Neural-network predictions for materials that may not exist (not first-principles results).

When crystalline Zr3WN4 on amorphous HfSiO4 is calculated with ML-r²SCAN (remark: a learned potential made the glass), the unrelaxed Wad is 0.9 J/m².
We ran ML-r²SCAN on a dilute W solute in Ta [Im-3m] and found that its heat of solution with respect to the pure elemental solute is -0.2 eV.
We ran ML-r²SCAN on a neutral Te vacancy in CuTi4Te8 [P3m1] (Te-rich) and found that its defect formation enthalpy ΔHf is 2.0 eV.
We ran ML-r2SCAN+D3 on non-crystalline Se50Ga23Te20Sb7 (remark: a learned potential made the glass) and found that its E_form is -0.3 eV atom⁻¹.
When rhombohedral ZnBe3Te4 [R3m, #160] is calculated with ML-r²SCAN, the average lattice thermal conductivity κL at 300 K without isotope scattering (Boltzmann transport equation, r2SCAN) is 29 W m-1 K-1.
When non-crystalline Y0.55B0.45OxNy (N/(N+O) = 0.45) is calculated with ML-r2SCAN+rVV10 (remark: a learned potential made the glass), the density ρ is 4.3 g/cm^3.
When monoclinic GdYO2(OH)2 [Pm, #6] is calculated with ML-r²SCAN, the effective mass of holes is 2.0 m0.
We ran ML-r2SCAN+rVV10 with HSE06 band edges on monoclinic HfZrO4(001) [ferroelectric hafnia (100)] covered by RbNdS2(10-14) (remark: 4f levels left out) and found that its valence band offset of the film with respect to the substrate is 2.2 eV.